Machine-learning estimates, not calculations

| Compound | Space group | Case | Method | Migration barrier [eV] |
|---|---|---|---|---|
| ZrO2 | P42/nmc | diffusion of interstitial chromium, tetragonal, q = +3 | ML-DFT-r2SCAN | 2.4 |
| SiC | P63mc | Sr migration by the vacancy mechanism, 4H, on Si's site, paired with a vacancy of Si, charge +2 | ML-predicted DFT-r2SCAN | 4.8 |
| SiO2 | P3221 | oxygen-vacancy-assisted migration of oxygen-site sulfur, α-quartz, q = -2 | estimated DFT-HSE06 | 4.98 |
| GeO2 | P3121 | diffusion of interstitial arsenic, α-quartz, q = +1 | surrogate DFT-HSE06 | 0.98 |
| BN | F-43m | boron-vacancy-assisted migration of boron-site yttrium, zinc-blende, q = -3 | ML-predicted DFT-r2SCAN | 3.8 |
| HfO2 | P21/c | diffusion of interstitial cobalt, monoclinic, q = +1 | ML-DFT-HSE06 | 3 |